Neural-network predictions for known or invented materials (not first-principles results):

Within ML-r²SCAN+rVV10, thoria (Pbca, No. 61) (at T = 300 K) is found to have a kL (no isotope scattering) of 8.4 W m-1 K-1.
Within ML-r²SCAN+D4, NaAsO2NH (R-3) is found to have a direction-averaged phonon thermal conductivity of the isotopically pure crystal at 300 K from the Boltzmann transport equation with r2SCAN of 2.28 W m-1 K-1.
Within ML-r²SCAN+rVV10, ZnIn2Te2S2 (P1, No. 1) (at T = 300 K) is found to have a kL (no isotope scattering) of 5.0 W m-1 K-1.
SrHfCr2S6 (Pnma) (at 300 K) was studied in ML-r²SCAN+rVV10, where its kL (no isotope scattering) equals 3.8 W m-1 K-1.
Within ML-r²SCAN+rVV10, Ca17PbGa18Se18S27 (P3m1, No. 156) is found to have a direction-averaged phonon thermal conductivity of the isotopically pure crystal at 300 K from the Boltzmann transport equation with r2SCAN of 2.68 W m-1 K-1.
Within ML-r²SCAN+U, Ca7ZnCu8F32 (C2/c, No. 15) (at T = 300 K) is found to have a kL (no isotope scattering) of 1.68 W m-1 K-1.
KBa3Ti5Ta3O21 (Cmc21, No. 36) was studied in ML-r2SCAN, where its direction-averaged phonon thermal conductivity of the isotopically pure crystal at 300 K from the Boltzmann transport equation with r2SCAN equals 1.97 W m-1 K-1.
CrMnTeO6 (P-31c, No. 163) (at T = 300 K) was studied in ML-r2SCAN, where its kL (no isotope scattering) equals 19.4 W m-1 K-1.
Sr3Nb11SnP3O39 (P-1) (temperature: 300) was studied in ML-r2SCAN, where its direction-averaged phonon thermal conductivity of the isotopically pure crystal at 300 K from the Boltzmann transport equation with r2SCAN equals 1.49 W m-1 K-1.
Within ML-r²SCAN+rVV10, In2GaH3S6 (Pna21) is found to have a direction-averaged phonon thermal conductivity of the isotopically pure crystal at 300 K from the Boltzmann transport equation with r2SCAN of 1.74 W m-1 K-1.
Within ML-r2SCAN, KAs2 (I4122, No. 98) is found to have a direction-averaged phonon thermal conductivity of the isotopically pure crystal at 300 K from the Boltzmann transport equation with r2SCAN of 0.82 W m-1 K-1.
SrCaSi (P4/nmm) (at 300 K) was studied in ML-r2SCAN, where its kL (no isotope scattering) equals 2.56 W m-1 K-1.
Within ML-r²SCAN+U, CaYFeO4 (P4/nmm, No. 129) (at T = 300 K) is found to have a kL (no isotope scattering) of 3.4 W m-1 K-1.
Ca9CdO10 (Ima2, No. 46) (temperature: 300) was studied in ML-r2SCAN, where its direction-averaged phonon thermal conductivity of the isotopically pure crystal at 300 K from the Boltzmann transport equation with r2SCAN equals 8.8 W m-1 K-1.
Within ML-r²SCAN+rVV10, TlYHgTe3 (Cmcm, No. 63) (temperature: 300) is found to have a direction-averaged phonon thermal conductivity of the isotopically pure crystal at 300 K from the Boltzmann transport equation with r2SCAN of 0.47 W m-1 K-1.
Within ML-r2SCAN, neodymium oxyfluoride (F-43m, No. 216) (temperature: 300) is found to have a direction-averaged phonon thermal conductivity of the isotopically pure crystal at 300 K from the Boltzmann transport equation with r2SCAN of 13.1 W m-1 K-1.
Rb3TlAt4 (R-3m, No. 166) was studied in ML-r²SCAN+rVV10, where its direction-averaged phonon thermal conductivity of the isotopically pure crystal at 300 K from the Boltzmann transport equation with r2SCAN equals 0.43 W m-1 K-1.
Within ML-r2SCAN, magnesium germanium nitride (I-42d, No. 122) (at T = 300 K) is found to have a kL (no isotope scattering) of 76 W m-1 K-1.
Within ML-r2SCAN, Sr2LaScO5 (P212121) is found to have a direction-averaged phonon thermal conductivity of the isotopically pure crystal at 300 K from the Boltzmann transport equation with r2SCAN of 2.00 W m-1 K-1.
Within ML-r2SCAN, AlSnO(LaO3) (Pnma, No. 62) (at T = 300 K) is found to have a kL (no isotope scattering) of 4.0 W m-1 K-1.
Pr4Si4Te7S7 (P-1, No. 2) (at T = 300 K) was studied in ML-r2SCAN, where its kL (no isotope scattering) equals 0.82 W m-1 K-1.
W7MoSe16 (P-6m2) (temperature: 300) was studied in ML-r2SCAN, where its direction-averaged phonon thermal conductivity of the isotopically pure crystal at 300 K from the Boltzmann transport equation with r2SCAN equals 38 W m-1 K-1.
Sr5Ti2N6 (P-421m, No. 113) was studied in ML-r2SCAN, where its direction-averaged phonon thermal conductivity of the isotopically pure crystal at 300 K from the Boltzmann transport equation with r2SCAN equals 2.15 W m-1 K-1.
Within ML-r2SCAN, ErLuPt2F14 (P-3m1, No. 164) (at T = 300 K) is found to have a kL (no isotope scattering) of 1.93 W m-1 K-1.